Learned estimates of DFT results for materials that may not exist

We ran ML-r2SCAN on the (114) surface of SrFeRhP2 (space group I-4m2) and found that its workfunction is 3.50 eV.
We ran ML-r2SCAN on the (21-31) surface of Mg3CoPd2In3 (space group P-62m) and found that its workfunction is 4.02 eV.